ML estimates for materials that may not exist.

ML-PBEsol run on Th3IrTe2 (space group P4/mmm), (211) surface finished: WF = 3.20 eV
ML-r2SCAN+rVV10 with HSE06 band edges run on TeSe2 (space group R-3m), hydrogen at an interstitial site (remark: further charges may be stable) finished: charge-state transition level (+1/0) referenced to the VBM = 0.36 eV
ML-r²SCAN run on Be4LiP3 (space group I4mm) finished: E_f = -0.40 eV per atom
ML-r2SCAN+rVV10 run on Sr4Sb2Te (space group I-42d), neutral missing tellurium atom, Te-rich finished: formation energy E_f = 4.62 eV
ML-r2SCAN with HSE06 band edges run on AgGaTe2 (space group Pna21), Ag vacancy (remark: further charges may be stable) finished: charge-state transition level (0/-1) referenced to the VBM = 0.04 eV
ML-r²SCAN run on SnMn2 (space group P4/nmm) finished: shear modulus = 32.8 GPa
ML-r2SCAN+U run on CoNiY2O6 (space group P2_1/c) (remark: without LO-TO splitting) finished: highest phonon wavenumber at q = 0 (without LO–TO splitting) = 603 cm^-1
ML-r2SCAN+rVV10 run on amorphous yttrium titanium hafnium silicon oxide (Ti/(Y+Ti+Hf+Si) = 0.24, Hf/(Y+Ti+Hf+Si) = 0.18, Si/(Y+Ti+Hf+Si) = 0.05) (remark: a learned potential made the glass) finished: density = 5.64 g/cm3
ML-r2SCAN+rVV10 with HSE06 band edges run on Zn(0001) on ZnTiO3(10−14) (ilmenite structure) finished: electron injection barrier = 0.90 eV
ML-r2SCAN+D4 run on GeS (space group Cmc21) finished: average LTC at 300 K excluding isotope scattering, from r2SCAN Boltzmann transport calculations = 7.2 W/mK
ML-r²SCAN run on TiPbS3 (space group Pnma) finished: average LTC at 300 K excluding isotope scattering, from r2SCAN Boltzmann transport calculations = 1.16 W/mK
ML-r²SCAN run on TlBe2LaO3F2(01-12) surface (space group R32), from the bulk band edges finished: ionisation energy = 5.33 eV
ML-r²SCAN run on LuCo2Sn (space group P21) finished: orientation-averaged linear expansion coefficient α(300 K) = 13.1 ppm/°C
ML-r2SCAN+rVV10 run on AsSnSe2 (space group R-3m) finished: E_f = -0.12 eV per atom
ML-r2SCAN+rVV10 run on chromium(110)/molybdenum mononitride (0001) (δ-MoN structure) (remark: this method failed a lab check) finished: ideal work of separation = 4.65 J/m^2
ML-HSE06 run on Mg3HgO4 (space group P-4m2), native magnesium interstitial (remark: further charges may be stable) finished: charge-state transition level (+1/0) referenced to the VBM = 2.11 eV